Output of a DFT surrogate for known or invented materials (not calculations).

[ML-r2SCAN] GaSnGeTePt10 (space group #160), neutral platinum vacancy, Pt-rich: defect formation enthalpy ΔHf = 0.3 eV